orthorhombic AgPSe2(001) surface (#19), from the bulk band edges by ML-HSE06 hybrid DFT → ionization potential 5.88 eV
Ca2Co3O8 (P-1), (01-1) surface, from the bulk band edges by ML-r²SCAN+U → ionization potential 5.81 eV
cubic Sn6SiS8(110) surface (#216), from the bulk band edges by ML-HSE06 hybrid DFT → ionization potential 5.22 eV
triclinic K4InO3(12-1) surface (#2), from the bulk band edges by ML-r2SCAN meta-GGA → ionization potential 2.39 eV
monoclinic BaCaIn2B2O8(011) surface (#7), from the bulk band edges by ML-HSE06 hybrid DFT → ionization potential 6.56 eV
monoclinic ScNbO4(100) surface (#12), from the bulk band edges by ML-r2SCAN meta-GGA → ionization potential 8.88 eV
orthorhombic InAlN2(110) surface (#26), from the bulk band edges by ML-HSE06 hybrid DFT → ionization potential 5.95 eV
Zn2Cd2Te3O (C2), (101) surface, from the bulk band edges by ML-r²SCAN+rVV10 → ionization potential 5.39 eV
rhombohedral SrMoPbF9(01-12) surface (#148), from the bulk band edges by ML-r²SCAN+U → ionization potential 7.23 eV
trigonal Cs3TlTe2O8(0001) surface (#164), from the bulk band edges by ML-r2SCAN meta-GGA → ionization potential 5.18 eV
Ba4NiO6 (R-3c), (01-12) surface, from the bulk band edges by ML-r²SCAN+U → ionization potential 2.22 eV
tetragonal Ca4As2O(001) surface (#139), from the bulk band edges by ML-HSE06 hybrid DFT → ionization potential 3.94 eV
cubic CaGd2O4(110) surface (#227), from the bulk band edges by ML-r2SCAN meta-GGA → ionization potential 4.51 eV
orthorhombic Mg2SbN3(010) surface (#36), from the bulk band edges by ML-HSE06 hybrid DFT → ionization potential 5.87 eV
monoclinic Mo2OS3(31-1) surface (#8), from the bulk band edges by ML-HSE06 hybrid DFT → ionization potential 5.78 eV
BaTiN2O8 (P-3m1), (0001) surface, from the bulk band edges by ML-HSE06 hybrid DFT → ionization potential 6.11 eV